Estimates for ideal, clean interfaces

Q: What does estimated r2SCAN+rVV10 give for the orthorhombic Co₂Si(101)/trigonal CaMg₂Sb₂(0001) interface (remark: this method failed a lab check: work of separation)?
A: The work of separation is 1.91 J/m².

Task: estimate the estimated r2SCAN+rVV10 result for the rhombohedral NiS(112̄0)/tetragonal MoSi₂(101) interface.
Answer: work of separation 2.13 J/m²

Q: What does estimated r2SCAN+rVV10 give for the hexagonal Ti₂AlC(0001)/rhombohedral RbSmSe₂(101̄4) interface (remark: this method failed a lab check: work of separation)?
A: The work of separation is 1.77 J/m².

Q: What does estimated r2SCAN+rVV10 give for P-3m1 MgO2H2(0001) on C2/m As2Te3(100)?
A: The work of separation is 0.19 J/m².

Task: estimate the estimated r2SCAN+rVV10 result for the orthorhombic FeAl₆(100)/cubic Ni₃Ge(110) interface.
Answer: work of separation 4.81 J/m²

Task: estimate the estimated r2SCAN+rVV10 result for the cubic SrTl(110)/cubic SrTiO₃(100) interface (remark: this method failed a lab check: work of separation).
Answer: work of separation 1.64 J/m²

Q: What does estimated r2SCAN+rVV10 give for the cubic Cu(111)/cubic C(100) interface (remark: this method failed a lab check: work of separation)?
A: The work of separation is 3.09 J/m².

Q: What does estimated r2SCAN+rVV10 give for F-43m InAs(110) on F-43m AlSb(110)?
A: The work of separation is 1.5 J/m².

Q: What does estimated r2SCAN+rVV10 give for P63mc GaN(0001)B on P63/mmc WS2(0001)?
A: The work of separation is 0.49 J/m².

Task: estimate the estimated r2SCAN+rVV10 result for the rhombohedral KErS₂(101̄4)/cubic BaF₂(110) interface.
Answer: work of separation 0.65 J/m²

Task: estimate the estimated r2SCAN+rVV10 result for the cubic BP(110)/monoclinic Pb₂O₃(100) interface.
Answer: work of separation 0.49 J/m²

Task: estimate the estimated r2SCAN+rVV10 result for I4/mmm SrGa4(112) on I41/amd ThCl4(001) (remark: this method failed a lab check: work of separation).
Answer: work of separation 0.58 J/m²